Estimates, from a fitted model

ML-estimated band gap [eV]
Ba(GdS2)2 | 2.85
In0.74Bi1.26Te3 (R-3m, #166) | 0.28
CuGa0.9In0.1S2 | 2.33
Li2Si0.94Ge0.06O3 | 7.55
Zn0.23CrFe1.77O4 | 1.67
EuS0.95O0.05 | 1.64
CdSiN0.02P1.98 | 2.20
Cu0.5Si0.2Ge0.8Pb1.75S4 | 1.64
Cs1.88Tl0.12PtBr6 | 1.79
EuTlPSe4 | 1.82
BaSr2RuO5 | 0.87
NaV3Zn2O10 | 2.59
Tl2Te0.9Se0.1Br6 | 2.04
KNb3NiS2O13 | 2.98
K2Zn2As4Pb2O15 | 3.77
K2Al3CuSe6 | 2.58
Br1.2Cl4.8Cs2Zr | 4.28
C4Sr11(PCl4)4 | 2.59
Sr0.4Eu0.6Ga2Te4 | 1.10
BaSc0.96Y0.04CuS3 | 2.09
Ga1.94Co0.06O3 | 4.41
LaAgGeSe4 | 1.93
BaRb2SnS4 | 3.30
Cd0.15Ga0.85Sb0.8Te0.2 | 0.82